Learned estimates of DFT results for real and hypothetical materials.

Q: What does ML-r2SCAN+rVV10 give for ScGaSb2 (Pnma)?
A: The ε″ (interband, 1.25 eV) is 27.5.

Task: estimate the ML-r²SCAN result for Be2Pd (Fmmm).
Answer: ε″ (interband, 1.25 eV) 22.6

Q: What does ML-r²SCAN give for Sr2Nd2Ni5Ge2Pt (Pm)?
A: The ε″ (interband, 1.25 eV) is 24.4.

Task: estimate the ML-r²SCAN result for Mg2PdIn8 (P4/mmm).
Answer: ε″ (interband, 1.25 eV) 52.1

Task: estimate the ML-r²SCAN result for Sc2AlGa2Ge2Rh2 (I41md).
Answer: ε″ (interband, 1.25 eV) 26.6

Task: estimate the ML-r2SCAN+rVV10 result for PtSb3 (Cmmm).
Answer: ε″ (interband, 1.25 eV) 33.3

Task: estimate the ML-r²SCAN result for Al4Zn5Ni8Au10 (C2/m).
Answer: ε″ (interband, 1.25 eV) 26.1

Q: What does ML-r²SCAN give for La3Pd7B2 (R-3m)?
A: The ε″ (interband, 1.25 eV) is 26.1.